Machine-learning estimates for real and hypothetical materials

When SnS2(0001) (P-3m1) deposited on Bi2TeO6(010) (Cmce), coincidence cell 2 is calculated with ML-r2SCAN+rVV10 with HSE06 band edges, the band offset VBM(SnS2) − VBM(Bi2TeO6) is 0.31 eV.
When the (001) surface of Ca(H2SO4)2(HSO4)2 (space group P-1) is calculated with ML-r2SCAN+rVV10, the E_surf is 0.22 J m⁻².
When the (012) facet of Sc3CoGa (space group Fmmm) is calculated with ML-DFT-r2SCAN, the work function φ is 3.46 eV.
We ran ML-r2SCAN+rVV10 with HSE06 band edges on 1L Bi2Se3 supported on Co(0001) (remark: this method failed a lab check) and found that its Schottky barrier Φn is -0.80 eV.
When ordered Mg0.8Cd0.2Te (space group R3m) is calculated with ML-r2SCAN and r2SCAN+rVV10, the optical permittivity ε_opt is 5.47.
When Ge on Bi's site in MgBi (space group Pbca) is calculated with ML-DFT-HSE06 (remark: further charges may be stable), the ε(0/−1) − Ev is 0.01 eV.
We ran ML-DFT-PBEsol on CaGaSn (space group Pm) and found that its bulk resistivity at room temperature is 53 μΩ·cm.
We ran ML-r2SCAN+rVV10 with HSE06 band edges on NiAl(110) on KTaO3(110) (cubic perovskite structure) and found that its Schottky barrier Φn is -0.42 eV.